Learned estimates of DFT results

Q: What does ML-r2SCAN give for AlIn7Fe8Ag16Se32 (Pm, monoclinic) (for T = 300 K)?
A: The median heat-carrier MFP is 25.8 nm.

Q: What does ML-r2SCAN give for Ag2HgO2 (I4/mmm) (at 300 K)?
A: The median heat-carrier MFP is 7.3 nm.

Q: What does ML-r2SCAN+rVV10 give for Cu2CdGeSe3S (P-1, triclinic) (for T = 300 K)?
A: The median heat-carrier MFP is 138 nm.

Task: estimate the ML-r2SCAN result for RbCuHfO2S (Cmcm, orthorhombic) (for T = 300 K).
Answer: median heat-carrier MFP 9.7 nm

Task: estimate the ML-r2SCAN+rVV10 result for RbSc2CuSe4 (Cmcm) (at 300 K).
Answer: median heat-carrier MFP 24.6 nm

Task: estimate the ML-r2SCAN+U result for SrLa3Mn3CoO12 (R3, rhombohedral) (for T = 300 K).
Answer: median heat-carrier MFP 3.31 nm

Task: estimate the ML-r2SCAN result for Ca2HfSi4O12 (P2_1/m, monoclinic) (for T = 300 K).
Answer: median heat-carrier MFP 7.7 nm

Task: estimate the ML-r2SCAN result for CsCaCl3F18 (P3) (at 300 K).
Answer: median heat-carrier MFP 4.5 nm

Task: estimate the ML-r2SCAN result for MgIn2GeN4 (I-42m, tetragonal) (for T = 300 K).
Answer: median heat-carrier MFP 287 nm

Task: estimate the ML-r2SCAN result for Ca4Hf3O10 (Pbca, orthorhombic) (for T = 300 K).
Answer: median heat-carrier MFP 33.8 nm

Task: estimate the ML-r2SCAN+rVV10 result for BaSrMnTe3 (Pnma, orthorhombic) (for T = 300 K).
Answer: median heat-carrier MFP 14.0 nm

Task: estimate the ML-r2SCAN result for Ac2Cu2O5 (P4_2/m, tetragonal) (for T = 300 K).
Answer: median heat-carrier MFP 65 nm